Neural-network predictions for known or invented materials.

| Crystal | Space group | Functional | Maximum thickness-shear electromechanical coupling coefficient k² [%] |
|---|---|---|---|
| Ag1 Cr4 In1 Se8 | F-43m, no. 216 | ML-r²SCAN and HSE06 | 0 |
| As1 Mg1 Na1 | F-43m, no. 216 | ML-DFT-r2SCAN | 0 |
| Ca1 Cd3 S4 | P-43m, no. 215 | ML-r²SCAN+rVV10 and r²SCAN | 10 |
| Al1 S4 Sb1 Sr1 | P21, no. 4 | ML-r²SCAN+rVV10 and r²SCAN | 2 |
| Ag2 Hf1 Sb2 | I-42d, no. 122 | ML-DFT-r2SCAN | 1 |
| Bi1 O8 Sc1 V2 | I-4m2, no. 119 | ML-DFT-r2SCAN | 2 |
| Ba1 Mg1 O6 W1 Zn1 | F-43m, no. 216 | ML-DFT-r2SCAN | 2 |
| BaI2 | P-62m | ML-r²SCAN+rVV10 and r²SCAN | 15 |
| Mg2GaAsO6 | R3 | ML-DFT-r2SCAN | 4 |
| In6AsP5 | P3m1 | ML-r²SCAN+rVV10 and r²SCAN | 0 |
| Be1 Cd1 S2 | Pna21, no. 33 | ML-DFT-r2SCAN | 1 |
| Nd1 O12 Rh3 Sc4 | R32, no. 155 | ML-r²SCAN+U and HSE06 | 3 |
| Hg3 Mg1 Se4 | P-43m, no. 215 | ML-r²SCAN+rVV10 and r²SCAN | 5 |
| Mn1 O6 Pr1 Sn1 Sr1 | P1, no. 1 | ML-r²SCAN+U and HSE06 | 1 |
| F7 Sb2 | P3, no. 143 | ML-DFT-r2SCAN | 21 |
| BaNiIrO6 | P312 | ML-r²SCAN+U and HSE06 | 1 |
| Zn2Ge3O8 | P63mc | ML-r²SCAN and HSE06 | 0 |
| B4 Ga3 O12 Y1 | R32, no. 155 | ML-DFT-r2SCAN | 14 |
| Ca2 Mg1 O7 V1 | Cm, no. 8 | ML-r²SCAN+U and HSE06 | 5 |
| Hf8 O19 Sc2 | P-4m2, no. 115 | ML-DFT-r2SCAN | 4 |
| Ag8 In8 S32 Sn7 Ti1 | P1, no. 1 | ML-DFT-r2SCAN | 4 |
| Ag1 Bi1 La4 S8 | R3m, no. 160 | ML-r²SCAN+rVV10 and r²SCAN | 2 |
| Cl2 H1 K1 O4 Se4 | Pm, no. 6 | ML-DFT-r2SCAN | 4 |
| ZnAl2Se2S2 | C2 | ML-DFT-r2SCAN | 1 |
| Mg3 Ni8 Sb32 Sr9 Y4 | P1, no. 1 | ML-r²SCAN+U and HSE06 | 2 |
| BaMnTeO6 | C2 | ML-r²SCAN and HSE06 | 2 |
| LaMgCoSnO6 | Pc | ML-r²SCAN+U and HSE06 | 3 |
| Mg1 S1 Te1 Zn1 | R3m, no. 160 | ML-DFT-r2SCAN | 1 |
| Al4 Ba3 F4 O16 Sr9 | P422, no. 89 | ML-DFT-r2SCAN | 0 |
| MgZn3Te4 | I-42m | ML-DFT-r2SCAN | 0 |
| Cs2 Se2 | P-62m, no. 189 | ML-r²SCAN+rVV10 and r²SCAN | 0 |
| Mn1 Ni1 S12 V4 | P21, no. 4 | ML-r²SCAN+U and HSE06 | 1 |